compound  method  remark  elastic modulus (E) [GPa]
amorphous Hf0.42Al0.3Si0.28O1.85  ML-r2SCAN+rVV10  a learned potential made the glass  119
amorphous Al0.33C0.67 (2.208 g/cc)  ML-r2SCAN+rVV10  a learned potential made the glass  174
amorphous Ge0.19Te0.13S0.68  ML-r2SCAN+rVV10  a learned potential made the glass  13.3
amorphous silicon-nitrogen-hydrogen (68 at.% Si, 10 at.% N and 22 at.% H, 2.060 g/cc)  ML-r2SCAN+rVV10  a learned potential made the glass  83
amorphous Hf0.34Al0.32B0.3Zr0.04O1.69  ML-r2SCAN+rVV10  a learned potential made the glass  121
amorphous Cr62Cu32Al6  ML-DFT (r2SCAN)  a learned potential made the glass; the modulus is about 15% above a fully relaxed glass's  107
amorphous Si0.38Sb0.27Te0.27Se0.08  ML-r2SCAN+rVV10  a learned potential made the glass  32.9
amorphous silicon calcium yttrium oxynitride (Ca/(Si+Ca+Y) = 0.17, Y/(Si+Ca+Y) = 0.11, N/(N+O) = 0.21)  ML-r2SCAN+rVV10  a learned potential made the glass  96
amorphous W0.51Ga0.49  ML-DFT (r2SCAN)  a learned potential made the glass; the modulus is about 15% above a fully relaxed glass's  144
amorphous Ga43Ca34Ba23 oxide  ML-r2SCAN+rVV10  a learned potential made the glass  65
amorphous Ge24In13Se63  ML-r2SCAN+rVV10  a learned potential made the glass  22.2
amorphous Ga74Ti26 oxide  ML-r2SCAN+rVV10  a learned potential made the glass  112